Estimated by a model fitted to DFT

ML-r²SCAN+rVV10 run on ScGe2(001)/TiO2(100) [P4_2/mnm] stack (remark: this method failed a lab check: work of separation) finished: work of separation = 0.98 J/m²
ML-r²SCAN+rVV10 run on In(001)/LaMg(100) stack finished: work of separation = 2.05 J/m²
ML-r²SCAN+rVV10 run on P63/mmc Zn(10-10) on Pnnm CaCl2(110) (remark: this method failed a lab check: work of separation) finished: work of separation = 0.26 J/m²
ML-r²SCAN+rVV10 run on PtCoO2(01-12)/Fe3O4(100) stack finished: work of separation = 2.42 J/m²